| Compound | Symmetry | Method | Remark | Result |
|---|---|---|---|---|
| cubic ScSe (100)/trigonal Pr2O2S (0001) contact | - | ML-r²SCAN+rVV10 with HSE06 band edges | this method failed a lab check; 4f levels left out | hole Schottky barrier 3.41 eV |
| Mg2InGaSe5 | Cmc21 | ML-r²SCAN+rVV10 | - | m_e* along c 0.266 m_e |
| Cu3Ni7Pt2RhAu | P4mm | ML-r²SCAN | - | imaginary part of the interband dielectric function at 1.25 eV 36.9 |
| CuTaSbO6 | Cmcm | ML-r²SCAN+U | - | splitting between the top valence band and the next same-spin band 0.086 eV |